Estimates for ideal, clean interfaces

According to estimated r²SCAN+rVV10, Pnma HfSi(110) on Pm-3m LaZn(110) has a work of separation of 2.44 J/m². At the estimated r²SCAN+rVV10 level, a LiGa(111)/trititanium aluminide (0001) stack shows a work of separation of 1.9 J/m². At the estimated r²SCAN+rVV10 level, Fm-3m Ir2P(110) on R-3m CuAlO2(01-12) (remark: this method failed a lab check: work of separation) shows a work of separation of 1.15 J/m². According to estimated r²SCAN+rVV10, a CoGa(110)/CuAl(101̄) stack has a work of separation of 3 J/m². At the estimated r²SCAN+rVV10 level, a platinum(111)/aluminum arsenate (0001) stack (remark: this method failed a lab check: work of separation) shows a work of separation of 1.01 J/m². According to estimated r²SCAN+rVV10, Ce(001) on Nb2O5(111) (B-type pentoxide structure) (remark: this method failed a lab check: a work of adhesion's change between two substrates) has a work of separation of 2.64 J/m². According to estimated r²SCAN+rVV10, Pnma Ni2Si(101) on R-3m TlSbTe2(0001) (remark: this method failed a lab check: work of separation) has a work of separation of 0.86 J/m². At the estimated r²SCAN+rVV10 level, P-6m2 ZrTe(11-20) on Cmce KO(111) (remark: this method failed a lab check: work of separation) shows a work of separation of 0.3 J/m². According to estimated r²SCAN+rVV10, an iridium(110)/VIr₃(100) stack has a work of separation of 6.32 J/m². At the estimated r²SCAN+rVV10 level, an iridium(111)/RbDyS₂(101̄1) stack (remark: this method failed a lab check: work of separation) shows a work of separation of 1.23 J/m². At the estimated r²SCAN+rVV10 level, a palladium diantimonide (110)/titanium ditelluride (0001) stack shows a work of separation of 0.66 J/m². According to estimated r²SCAN+rVV10, a Ru₅Si₃(010)/bismuth metasilicate (110) stack (remark: this method failed a lab check: work of separation) has a work of separation of 2.29 J/m². According to estimated r²SCAN+rVV10, Fm-3m LiBr(100) on Pnma Bi2S3(100) has a work of separation of 0.29 J/m². According to estimated r²SCAN+rVV10, a Cu₃Al(100)/nickel nitride (0001) stack has a work of separation of 4.41 J/m². According to estimated r²SCAN+rVV10, Fe(110) on Ta2Si(112) (CuAl2 structure) (remark: this method has passed no lab check, and failed one on pairs that react) has a work of separation of 4.38 J/m². According to estimated r²SCAN+rVV10, a ditantalum boride (001)/lithium(100) stack has a work of separation of 2.1 J/m².